| formula | symmetry | method | result |
|---|---|---|---|
| SrY2Ag2Al7 intermetallic | R-3m | ML-r²SCAN | reflectance (650 nm) 58.5 % |
| Ca3SeO6 | P21/c | ML-r²SCAN | electron polaron mass 1.47 m_e |
| BaTi3Ga5 intermetallic | P4/mmm | ML-r²SCAN | plasmonic quality −ε1/ε2 at 633 nm 0.02 |
| Ce4YMg3In4 intermetallic | Pnma | ML-r²SCAN | magnetisation 0.170 T |